Approximate values from a learned model for materials that may not exist (not calculations).

BiScO3–KNbO3 heterointerface on a (001) Sr0.5Ca0.5TiO3 substrate by an ML model of a dielectric-dependent hybrid + SOC (remark: this method failed a lab check) -> valence band offset E_v(BiScO3) − E_v(KNbO3) 1.01 eV
cubic InSb(110)/tetragonal ScVO4(100) heterointerface by ML-r2SCAN+rVV10 with HSE06 band edges -> valence band offset E_v(InSb) − E_v(ScVO4) 3.82 eV
monoclinic NbAs2(10-1) on cubic GaSb(110) by ML-r2SCAN+rVV10 with HSE06 band edges (remark: this method failed a lab check) -> barrier height Φ_Bn 0.50 eV
cubic NpBa7PoO11 in Fm-3m, no. 225, H_i by ML-DD-RSH-CAM (remark: further charges may be stable) -> charge-state transition level (+/0) referenced to the VBM 2.66 eV
Ti(0001)/ML SnO junction by ML-r2SCAN+rVV10 with HSE06 band edges (remark: this method failed a lab check) -> barrier height Φ_Bn 1.63 eV
monoclinic VKO3 in C2/c, no. 15 by ML-r2SCAN+rVV10 -> incompressibility 29.9 GPa
D019 Ti3Al(10-10) on tetragonal InGaP2(100) [zincblende (110)] by ML-r2SCAN+rVV10 with HSE06 band edges (remark: this method failed a lab check) -> barrier height Φ_Bn 0.81 eV
SrSb2F12 in P-1, W on Sb's site, in the growth that favours it most by ML-r2SCAN+rVV10 with HSE06 band edges (remark: further charges may be stable) -> formation energy (E_F = E_g/2) -0.39 eV
orthorhombic Ag3SbSe4 in Pmn21, no. 31 by ML-r2SCAN meta-GGA -> α_V/3 at room temperature 9.4 ppm/K
cubic Laves phase MgCu2(100) on top of TiO2(110) (P42/mnm) by ML-r2SCAN+rVV10 (remark: this method failed a lab check) -> work per unit area to separate the interface into two free surfaces 1.69 J m⁻²
monoclinic In3Rb18SbTe3As10 in P21/m, no. 11, temperature: 300 K by ML-r2SCAN+rVV10 -> isotopically pure lattice thermal conductivity 0.34 W/mK
Pt(111)/ML WSe2 junction by ML-r2SCAN+rVV10 -> unrelaxed separation energy per unit area 0.94 J m⁻²
glassy Ge-Te-Se (41 at.% Te and 16 at.% Se, balance Ge) by ML-r2SCAN meta-GGA (remark: a learned potential made the glass) -> static dielectric constant ε_0 24.9
tetragonal Hf4BN(211) in P-4m2, no. 115 by ML-r2SCAN meta-GGA -> vacuum work function 3.63 eV
tetragonal Ga3RhSr in I4mm, no. 107 by ML-PBEsol + SOC -> resistivity ρ at 300 K 26.5 μΩ·cm
orthorhombic LiSi2As3 in Cmc21, no. 36, Ge_As, at the allowed chemical potentials that minimize its formation energy by ML-r2SCAN with HSE06 band edges (remark: further charges may be stable) -> formation energy (E_F = E_g/2) 0.70 eV
monoclinic As2SeS2 in P21/c, no. 14, O_As by ML-r2SCAN+rVV10 with HSE06 band edges (remark: further charges may be stable) -> charge-state transition level (+/0) referenced to the VBM 0.66 eV
monoclinic ordered CuAlTe0.5S1.5 in C2, no. 5, Pd_Al, at the allowed chemical potentials that minimize its formation energy by ML-r2SCAN with HSE06 band edges (remark: further charges may be stable) -> formation energy (E_F = E_g/2) 1.92 eV
SrSn3(PO4)4 in P21 by ML-r2SCAN meta-GGA (remark: without LO-TO splitting) -> ω_max(Γ) 1218 cm⁻¹
orthorhombic Al3GaNiY(112) in Cmcm, no. 63 by ML-RPBE -> DFT (RPBE) adsorption energy for O* -1.74 eV
monoclinic Rh2O2F3 in C2/c, no. 15 by ML-r2SCAN meta-GGA -> incompressibility 141 GPa
Ba2CaAl2P4 in C2/m, Fe on Ca's site, in the growth that favours it most by ML-r2SCAN+rVV10 with HSE06 band edges (remark: further charges may be stable) -> formation energy (E_F = E_g/2) 1.64 eV
glassy titanium bismuth niobium oxide (Bi/(Ti+Bi+Nb) = 0.45, Nb/(Ti+Bi+Nb) = 0.08) by ML-r2SCAN meta-GGA (remark: a learned potential made the glass) -> static dielectric constant ε_0 30.8